SnSe(010) [Cmcm] deposited on orthorhombic CuSbS₂(001) by ML-r2SCAN+rVV10 with HSE06 band edges => valence band offset Ev(SnSe) − Ev(CuSbS₂) 0.90 eV
rhombohedral AlNaS₂ in #166, at 300 K by ML-r²SCAN => lattice thermal conductivity κl in the absence of isotopic disorder 6.3 W/m-K
a-Al-Zn-Hf-O-N (cation ratio Al:Zn:Hf = 35:34:31, N/(N+O) = 0.27) by ML-r2SCAN+rVV10 (remark: a learned potential made the glass) => elastic modulus 136 GPa
orthorhombic Al₃Mo₂O₁₂Sc in #25 by ML-r²SCAN => average linear thermal expansivity at T = 300 K 6.3 ppm/°C